compound	method	remark	predicted optical band gap Eg from the Tauc plot [eV]
amorphous Zr35La34Si22Hf9 oxide	ML-r2SCAN with HSE06's shift	a learned potential made the glass; this method failed a lab check	5.48